Estimated by a model fitted to DFT

When the Co₂MnSi(110)/NdGaO₃(001) interface is calculated with ML-predicted r²SCAN+rVV10 (remark: this method failed a lab check: work of separation), the work of separation W_sep is 1.67 J m-2. We ran ML-predicted r²SCAN+rVV10 on the Hf₂S(0001)/RbDyO₂(10-14) interface (remark: this method failed a lab check: work of separation) and found that its work of separation W_sep is 1.68 J m-2. We ran ML-predicted r²SCAN+rVV10 on P4/mmm NbRu(101) on Fd-3m Pd13Te3(100) and found that its work of separation W_sep is 3.83 J m-2. We ran ML-predicted r²SCAN+rVV10 on the Sc₂C(0001)/ZnO(0001)A interface (remark: this method failed a lab check: work of separation) and found that its work of separation W_sep is 5.5 J m-2.